# Learned estimates of DFT results for known or invented materials

- LaPd2F11 (#140): ML-HSE06 hybrid DFT electronic dielectric constant 2.76
- Y2Mg3Cu3Ag5Ge3Se16 (#21): ML-HSE06 hybrid DFT electronic dielectric constant 6.95
- Sc6TeO12 (#148): ML-HSE06 hybrid DFT electronic dielectric constant 4.01
- FeTi2TaO8 (#51): ML-HSE06 hybrid DFT electronic dielectric constant 5.57
- K2NaY3C6N12 (#31): ML-r2SCAN meta-GGA electronic dielectric constant 3.23
- Sr2InGaH10 (#10): ML-HSE06 hybrid DFT electronic dielectric constant 3.82
- LiInO2 (I41/amd): ML-r2SCAN meta-GGA electronic dielectric constant 3.90
- LaIn2BO6 (Pnma): ML-HSE06, on the structure from r2SCAN electronic dielectric constant 3.83
- ZnSn2O5 (Cmcm): ML-HSE06 hybrid DFT electronic dielectric constant 3.63
- BaYBSe4 (#1): ML-r2SCAN meta-GGA electronic dielectric constant 5.89
- HgZnS2 (#26): ML-HSE06 hybrid DFT electronic dielectric constant 6.20
- Ba2Y2Nb5BiO15 (#198): ML-HSE06 hybrid DFT electronic dielectric constant 7.22